ML estimates for known or invented materials (not simulated directly):

When the (11-26) surface of Na6LiSb14P7S14 (R-3) is calculated with ML-DFT (r2SCAN), the valence band maximum below the vacuum level is 4.88 eV.

We ran ML-r²SCAN with HSE06 band edges on 4H-SiC(000-1) contacted by W5Si3 (remark: this method failed a lab check) and found that its barrier height Φ_Bn is 1.45 eV.